Predictions of a model fitted to DFT

## amorphous S-Ga-Pb (9 at.% Ga and 6 at.% Pb, balance S)
ML-r2SCAN with HSE06's shift results
remark: a learned potential made the glass; this method failed a lab check
predicted Tauc gap: 1.80 eV

## BaYAuS3 (Cmcm), neutral S vacancy, S-rich
ML-r2SCAN results
formation energy: 2.14 eV